ML estimates for possibly hypothetical materials.

Formula; Functional; Remark; Result
GaSb/In0.5Al0.5As0.875Sb0.125 on GaSb(110); ML-HSE06 + SOC; this method failed a lab check; valence band lineup (GaSb measured from In₀.₅Al₀.₅As₀.₈₇₅Sb₀.₁₂₅) 0.63 eV
junction between In₀.₅Ga₀.₅As₀.₉₃₇₅Sb₀.₀₆₂₅ and HgₓCd₁₋ₓS (x = 0.625), coherently strained to (001)-oriented Zn₀.₀₆₂₅Mg₀.₉₃₇₅Se; ML-HSE06 + SOC; this method failed a lab check; valence band lineup (In₀.₅Ga₀.₅As₀.₉₃₇₅Sb₀.₀₆₂₅ measured from Hg₀.₆₂₅Cd₀.₃₇₅S) 0.84 eV
Zn0.6875Cd0.3125S/ZnSe0.6875Te0.3125 on GaAs(110); ML-HSE06 + SOC; this method failed a lab check; valence band lineup (Zn₀.₆₈₇₅Cd₀.₃₁₂₅S measured from ZnSe₀.₆₈₇₅Te₀.₃₁₂₅) -1.12 eV
junction between InₓGa₁₋ₓP (x = 0.4375) and InₓAl₁₋ₓP (x = 0.375), coherently strained to (001)-oriented AlAs₀.₇₅P₀.₂₅; ML-HSE06 + SOC; this method failed a lab check; valence band lineup (In₀.₄₃₇₅Ga₀.₅₆₂₅P measured from In₀.₃₇₅Al₀.₆₂₅P) 0.33 eV
Si0.125Ge0.875/Hg0.1875Zn0.375Mg0.4375S on GaAs(001); ML-HSE06 + SOC; this method failed a lab check; valence band lineup (Si₀.₁₂₅Ge₀.₈₇₅ measured from Hg₀.₁₈₇₅Zn₀.₃₇₅Mg₀.₄₃₇₅S) 2.11 eV
Al0.25Ga0.75N/ZnSe on InN(10−10); ML-HSE06 + SOC; this method failed a lab check; valence band lineup (Al₀.₂₅Ga₀.₇₅N measured from ZnSe) -0.12 eV
AlAs/ZnSe0.875Te0.125 on AlAs0.6875P0.3125(001); ML-HSE06 + SOC; this method failed a lab check; valence band lineup (AlAs measured from ZnSe₀.₈₇₅Te₀.₁₂₅) 0.17 eV
In0.25Ga0.75As/ZnSe on InP(001); ML-HSE06 + SOC; this method failed a lab check; valence band lineup (In₀.₂₅Ga₀.₇₅As measured from ZnSe) 0.79 eV
junction between Al₀.₁₈₇₅Ga₀.₈₁₂₅As₀.₄₃₇₅Sb₀.₅₆₂₅ and In₀.₅₆₂₅Ga₀.₄₃₇₅As₀.₁₂₅P₀.₈₇₅, coherently strained to (001)-oriented InP; ML-HSE06 + SOC; this method failed a lab check; valence band lineup (Al₀.₁₈₇₅Ga₀.₈₁₂₅As₀.₄₃₇₅Sb₀.₅₆₂₅ measured from In₀.₅₆₂₅Ga₀.₄₃₇₅As₀.₁₂₅P₀.₈₇₅) 0.60 eV
junction between ZnₓCd₁₋ₓSe (x = 0.4375) and In₀.₃₇₅Al₀.₂₅Ga₀.₃₇₅As, coherently strained to (001)-oriented InP; ML-HSE06 + SOC; this method failed a lab check; valence band lineup (Zn₀.₄₃₇₅Cd₀.₅₆₂₅Se measured from In₀.₃₇₅Al₀.₂₅Ga₀.₃₇₅As) -0.75 eV
junction between HgₓZn₁₋ₓTe (x = 0.125) and In₀.₄₃₇₅Al₀.₁₂₅Ga₀.₄₃₇₅As, coherently strained to (110)-oriented GaSb; ML-HSE06 + SOC; this method failed a lab check; valence band lineup (Hg₀.₁₂₅Zn₀.₈₇₅Te measured from In₀.₄₃₇₅Al₀.₁₂₅Ga₀.₄₃₇₅As) -0.08 eV
junction between In₀.₈₁₂₅Al₀.₁₈₇₅As₀.₆₂₅Sb₀.₃₇₅ and InₓAl₁₋ₓSb (x = 0.25), coherently strained to (001)-oriented In₀.₅Al₀.₅Sb; ML-HSE06 + SOC; this method failed a lab check; valence band lineup (In₀.₈₁₂₅Al₀.₁₈₇₅As₀.₆₂₅Sb₀.₃₇₅ measured from In₀.₂₅Al₀.₇₅Sb) 0.04 eV
GaAs0.1875Sb0.8125/GaAs on In0.25Al0.75As(001); ML-HSE06 + SOC; this method failed a lab check; valence band lineup (GaAs₀.₁₈₇₅Sb₀.₈₁₂₅ measured from GaAs) 0.75 eV
junction between In₀.₄₃₇₅Ga₀.₅₆₂₅As₀.₅₆₂₅P₀.₄₃₇₅ and AlAs₁₋ₓPₓ (x = 0.4375), coherently strained to (110)-oriented Ge; ML-HSE06 + SOC; this method failed a lab check; valence band lineup (In₀.₄₃₇₅Ga₀.₅₆₂₅As₀.₅₆₂₅P₀.₄₃₇₅ measured from AlAs₀.₅₆₂₅P₀.₄₃₇₅) 0.66 eV
junction between GaAs₁₋ₓSbₓ (x = 0.0625) and InₓAl₁₋ₓP (x = 0.3125), coherently strained to (001)-oriented InP; ML-HSE06 + SOC; this method failed a lab check; valence band lineup (GaAs₀.₉₃₇₅Sb₀.₀₆₂₅ measured from In₀.₃₁₂₅Al₀.₆₈₇₅P) 0.76 eV
junction between AlₓGa₁₋ₓAs (x = 0.9375) and AlP, coherently strained to (001)-oriented GaAs; ML-HSE06 + SOC; this method failed a lab check; valence band lineup (Al₀.₉₃₇₅Ga₀.₀₆₂₅As measured from AlP) 0.39 eV